formula	method	remark	formation energy [eV/atom]
glassy zirconium gallium tellurium oxide (Ga/(Zr+Ga+Te) = 0.33, Te/(Zr+Ga+Te) = 0.18)	ML-r2SCAN+rVV10	a learned potential made the glass	-2.70